Estimates for ideal, clean interfaces

We ran ML-r2SCAN+rVV10 on InTe (111) (Fm-3m) on top of MoSi2 (001) (I4/mmm) and found that its work of separation is 1.1 J/m².